{"formula": "IrCoLa4", "sg": "#65", "case": "(111)-oriented surface", "xc": "ML-r2SCAN", "specific surface energy [J/m²]": 0.67}
{"formula": "TcMgHf", "sg": "#74", "case": "(010)-oriented surface", "xc": "ML-r2SCAN", "specific surface energy [J/m²]": 1.73}
{"formula": "Y12MoAs9S4", "sg": "P2/m", "case": "(100) surface", "xc": "ML-r2SCAN+rVV10", "specific surface energy [J/m²]": 0.87}
{"formula": "Rh2Ca5", "sg": "#85", "case": "(110)-oriented surface", "xc": "ML-r2SCAN", "specific surface energy [J/m²]": 0.68}
{"formula": "MoVEu2O8", "sg": "#82", "case": "(100)-oriented surface", "xc": "ML-r2SCAN", "specific surface energy [J/m²]": 0.71}
{"formula": "Al3PdTa2", "sg": "#194", "case": "(10-10)-oriented surface", "xc": "ML-r2SCAN", "specific surface energy [J/m²]": 2.19}
{"formula": "Ni2PaDyB8", "sg": "#139", "case": "(100)-oriented surface", "xc": "ML-r2SCAN", "specific surface energy [J/m²]": 2.46}
{"formula": "lutetium orthovanadate (LuVO4)", "sg": "#141", "case": "(310)-oriented surface", "xc": "ML-r2SCAN", "specific surface energy [J/m²]": 0.84}
{"formula": "CoCa2Si", "sg": "#42", "case": "(110)-oriented surface", "xc": "ML-r2SCAN+rVV10", "specific surface energy [J/m²]": 0.82}
{"formula": "Cd15Zn16AlPTe31", "sg": "P1", "case": "(100) surface", "xc": "ML-r2SCAN", "specific surface energy [J/m²]": 0.30}
{"formula": "WMg3O6", "sg": "#148", "case": "(20-25)-oriented surface", "xc": "ML-r2SCAN+rVV10", "specific surface energy [J/m²]": 1.41}
{"formula": "Mo5Hf2N8", "sg": "#166", "case": "(0001)-oriented surface", "xc": "ML-r2SCAN", "specific surface energy [J/m²]": 0.97}
{"formula": "Sc2PbS4", "sg": "#122", "case": "(211)-oriented surface", "xc": "ML-r2SCAN", "specific surface energy [J/m²]": 0.50}
{"formula": "La6Ag7", "sg": "#166", "case": "(01-15)-oriented surface", "xc": "ML-r2SCAN", "specific surface energy [J/m²]": 0.88}
{"formula": "AmNa6O6", "sg": "#148", "case": "(14-50)-oriented surface", "xc": "ML-r2SCAN", "specific surface energy [J/m²]": 0.58}
{"formula": "Pd4Ta3", "sg": "#148", "case": "(3-2-12)-oriented surface", "xc": "ML-r2SCAN+rVV10", "specific surface energy [J/m²]": 2.39}